Machine-learning estimates, not calculations

| compound | theory | remark | work of separation [J m-2] |
|---|---|---|---|
| TaRu(101) grown on ZnSnO₃(112̄0) | ML-r²SCAN+rVV10 | this method failed a lab check: work of separation | 3.75 |